ML-r2SCAN gives Ca3MgFe8P4N4 (P4mm) a density of 4.81 g/cm³. ML-r2SCAN predicts that Na3Li2IrO6 (C2/m, No. 12) has a density of 4.92 g/cm³. ML-r2SCAN+U predicts that Zn9Cr2Fe7Pb7O35 (C2/m) has a density of 7.03 g/cm³. ML-r2SCAN+rVV10 predicts that C8H5N5 (P-1, No. 2) has a density of 1.48 g/cm³.